Estimated by a model fitted to DFT

Task: estimate the ML-estimated HSE result for Li on Hf's site next to Se on O's site in HfO2 [Pca21].
Answer: pairing energy (energy released on pairing) for (Li_Hf-Se_O)[-3] formed from Li_Hf[-3] + Se_O[0] 0.97 eV

Q: What does ML-HSE give for Zn on Ga's site next to interstitial Na in β-Ga2O3 [C2/m]?
A: The pairing energy (energy released on pairing) for (Zn_Ga-Na_i)[+1] formed from Zn_Ga[0] + Na_i[+1] is 0.28 eV.